Estimates from a network trained on simulations for real and hypothetical materials

We ran ML-r2SCAN on a learned potential's paths on magnesium diffusion via vacancies in MgPd$_5$Sb in P4/mmm, tetragonal (path: the easiest) and found that its migration barrier is 2.60 eV. We ran ML-r2SCAN on VNbO$_4$(001) in P2$_1$, monoclinic and found that its ionization potential is 5.17 eV. We ran ML-r2SCAN on LiGaRh4O8 in F-43m and found that its hole mass is 4.3 m_e. We ran ML-r2SCAN on barium carbonate in Pnma, orthorhombic (at 300 K) and found that its isotopically pure lattice thermal conductivity is 2.57 W/(m K). We ran ML-HSE06 on YWO4 in R-3m and found that its predicted band gap is 1.49 eV. When the SrTiO$_3$/Y$_{0.5}$Bi$_{0.5}$GaO$_3$ heterojunction, strained to SrTiO$_3$ (001) is calculated with an ML model of a dielectric-dependent hybrid + spin-orbit coupling (remark: this method failed a lab check), the hole barrier from the first layer into the second is -0.70 eV. When WRu$_2$Ni(110) in Fm$\bar{3}$m, cubic is calculated with ML-r2SCAN, the work function is 4.64 eV. When PtP2 in Pnnm (temperature: 300) is calculated with ML-r2SCAN, the mean lattice thermal conductivity with one isotope of each element at 300 K by the Boltzmann equation in r2SCAN is 83 W/(m K). We ran ML-r2SCAN+rVV10 on amorphous 58.7Al$_2$O$_3$·41.3BaO (remark: a learned potential made the glass) and found that its Young's modulus is 83 GPa. We ran ML-HSE06 on iridium at the yttrium position in X1 phase yttrium orthosilicate (remark: further charges may be stable) and found that its transition level above valence band (+1/0) is 1.48 eV. We ran ML-r2SCAN+rVV10 with HSE06 band edges on dysprosium at the cadmium position in Cd$_4$ZnS$_5$ in R3m, rhombohedral (remark: further charges may be stable; 4f levels left out) and found that its transition level above valence band (+1/0) is 2.15 eV. We ran ML-r2SCAN on La2PtO2 in I4/mmm (remark: without LO-TO splitting) and found that its highest zone-center phonon is 458 cm-1. We ran ML-HSE06 on Ti$_2$BeV$_2$O$_7$ in P$\bar{1}$, triclinic and found that its predicted band gap is 1.53 eV. We ran ML-r2SCAN on Sn$_8$Ga in I4/mmm, tetragonal and found that its plasma frequency is 8.95 eV. When TiSn$_2$O$_5$ in P$\bar{1}$, triclinic is calculated with ML-r2SCAN+U, the predicted band gap is 1.70 eV. When Sn3Ru on amorphous Al2O3 is calculated with ML-r2SCAN (remark: a learned potential made the glass; this method failed a lab check), the effective work function is 4.27 eV. We ran ML-r2SCAN on Ca$_5$Ga in P4/mmm, tetragonal and found that its plasma frequency is 3.56 eV. We ran ML-r2SCAN on FePt$_2$Zn(001) in P4/mmm, tetragonal and found that its work function is 4.04 eV. We ran ML-HSE06 on platinum at the gallium position in Ga$_7$AlP$_8$ in F$\bar{4}$3m, cubic (remark: further charges may be stable) and found that its transition level above valence band (0/-1) is 0.99 eV. When amorphous As40Sb18Se42 is calculated with ML-HSE06 (remark: a learned potential made the glass), the predicted gap without tail states is 1.82 eV. When lithium molybdate in C2/c, monoclinic is calculated with ML-r2SCAN, the hole mass is 4.5 m_e. When Cr$_3$Pt$_2$ in C2/m, monoclinic is calculated with ML-r2SCAN, the predicted band gap is 0.00 eV. We ran ML-r2SCAN+rVV10 on Na$_2$AuBi in Cmcm, orthorhombic and found that its shear modulus is 13.8 GPa. When strontium nitride(100) in Cmmm, orthorhombic is calculated with ML-r2SCAN, the work function is 2.33 eV. When the Al$_{0.25}$Ga$_{0.75}$As$_{0.125}$P$_{0.875}$/AlAsP (P content 68.75%) heterojunction, strained to GaP (001) is calculated with ML-HSE06 + spin-orbit coupling (remark: this method failed a lab check), the hole barrier from the first layer into the second is 0.28 eV. When BaHgOTe in Cmcm, orthorhombic is calculated with ML-r2SCAN, the electronic permittivity by r2SCAN is 7.02. We ran ML-r2SCAN on Pd at infinite dilution in titanium in P6$_3$/mmc, hexagonal and found that its heat of solution from its element is -0.73 eV. We ran ML-r2SCAN on Rb$_2$Ta$_3$HS$_6$ in P6$_3$/mmc, hexagonal and found that its predicted band gap is 0.15 eV. When Fd$\bar{3}$m CoAl$_2$O$_4$ (110) on top of C2/m As$_2$Te$_3$ (001) is calculated with ML-r2SCAN+rVV10 with HSE06 band edges, the valence offset (film less substrate) is -1.83 eV. When La2ZnSn2 in C2/m is calculated with ML-r2SCAN, the formation energy is -0.78 eV/atom. When MgPt6Zn in P4/mmm is calculated with ML-r2SCAN, the plasma frequency is 6.00 eV. When amorphous Al62Sb38 oxynitride with 9% N is calculated with ML-r2SCAN (remark: a learned potential made the glass), the predicted gap with tail states is 2.75 eV.